Machine-learning estimates, not calculations

Q: What does estimated r2SCAN+rVV10 give for Fd-3m ZrMo2(100) on P-3m1 SrMg2As2(0001) (remark: this method failed a lab check: work of separation)?
A: The work of separation W_sep is 2.09 J/m^2.

Task: estimate the estimated r2SCAN+rVV10 result for Pm-3m TlBr(110) on I4mm Pb2ZrTiO6(110) [perovskite (100)].
Answer: work of separation W_sep 0.67 J/m^2

Task: estimate the estimated r2SCAN+rVV10 result for Hf(10-10)/GaGeTe(0001) (remark: this method failed a lab check: work of separation).
Answer: work of separation W_sep 1.57 J/m^2

Q: What does estimated r2SCAN+rVV10 give for Hf2Ge(211)/Cu(100)?
A: The work of separation W_sep is 3.38 J/m^2.